Estimates for ideal, clean interfaces

ML-predicted r2SCAN+rVV10 run on tetragonal InBi (001) covered by orthorhombic PdGe (101) finished: work of interfacial separation = 1 J/m2
ML-predicted r2SCAN+rVV10 run on CsCl-type NdCd (110) covered by cubic Mo₃Ge (100) finished: work of interfacial separation = 2.9 J/m2
ML-predicted r2SCAN+rVV10 run on P6/mmm LaGa2(0001) on P-3m1 MgI2(01-11) (remark: this method failed a lab check: work of separation) finished: work of interfacial separation = 1 J/m2
ML-predicted r2SCAN+rVV10 run on tetragonal BiOCl (001) covered by monoclinic Co₂Al₉ (001) (remark: this method failed a lab check: work of separation) finished: work of interfacial separation = 0.5 J/m2
ML-predicted r2SCAN+rVV10 run on fcc Ac (100) covered by tetragonal CoGa₃ (001) finished: work of interfacial separation = 2.5 J/m2
ML-predicted r2SCAN+rVV10 run on scheelite-type CaZnF₄ (112) covered by hexagonal Mn₅Ge₃ (10-10) (remark: this method failed a lab check: work of separation) finished: work of interfacial separation = 0.9 J/m2
ML-predicted r2SCAN+rVV10 run on fluorite-type DyH₂ (110) covered by hexagonal Zn (0001) finished: work of interfacial separation = 1.4 J/m2
ML-predicted r2SCAN+rVV10 run on tetragonal BiOCl (001) covered by hexagonal MoN (10-10) (remark: this method failed a lab check: work of separation) finished: work of interfacial separation = 0.6 J/m2
ML-predicted r2SCAN+rVV10 run on L12 VIr₃ (111) covered by face-centered cubic Ni (111) finished: work of interfacial separation = 4.8 J/m2
ML-predicted r2SCAN+rVV10 run on P6322 CaTa4O11(11-20) on P63/mmc K3Bi(10-10) finished: work of interfacial separation = 1.3 J/m2
ML-predicted r2SCAN+rVV10 run on α-ZnAl₂S₄ (100) covered by rhombohedral NiTiO₃ (10-11) finished: work of interfacial separation = 1.1 J/m2
ML-predicted r2SCAN+rVV10 run on Fm-3m KI(110) on P4/nmm LaOBr(001) finished: work of interfacial separation = 0.2 J/m2